Predictions of a model fitted to DFT (not simulated directly):

With ML-r2SCAN, we obtain for PaNbO5 (C2/c) an electron effective mass of 2.43 electron masses.

With ML-r²SCAN+rVV10, we obtain for Rb3Y3US8 (R-3m) an electron effective mass of 4.0 electron masses.

Calculations on CaB2Te2 (P63/mmc) with ML-r2SCAN yield an electron effective mass of 0.44 electron masses.

With ML-r²SCAN+U, we obtain for RhMoSiO6 (P42nm) an electron effective mass of 2.72 electron masses.

Calculations on C28H20Cl6HgN4 (P-1) with ML-r²SCAN+rVV10 yield an electron effective mass of 5.3 electron masses.

With ML-r2SCAN, we obtain for CaCuMo2O8 (P-1) an electron effective mass of 13.4 electron masses.

Calculations on Mg2TiSnO6 (R3) with ML-r2SCAN yield an electron effective mass of 2.57 electron masses.

With ML-r²SCAN+rVV10, we obtain for Tl2CdSiSe4 (Cc) an electron effective mass of 0.51 electron masses.

With ML-r2SCAN, we obtain for RbK4GaO4 (Pbca) an electron effective mass of 0.44 electron masses.

With ML-r2SCAN, we obtain for Lu2MgO2Se2 (P-4m2) an electron effective mass of 0.57 electron masses.

Calculations on Ca5P8 (C2/m) with ML-r2SCAN yield an electron effective mass of 0.55 electron masses.

With ML-r²SCAN+rVV10, we obtain for SrV2NpBr8 (P2/m) an electron effective mass of 19.5 electron masses.

Calculations on TlBa2LaF8 (I-4m2) with ML-r2SCAN yield an electron effective mass of 3.2 electron masses.

Calculations on RuP12O20 (I23) with ML-r²SCAN, without spin-orbit coupling, over all directions yield an electron effective mass of 6.8 electron masses.

With ML-r²SCAN+U, we obtain for Mg2V3O8 (P-1) an electron effective mass of 4.7 electron masses.

With ML-r²SCAN+rVV10, we obtain for BaGa2O4 (barium gallate) (I422) an electron effective mass of 0.39 electron masses.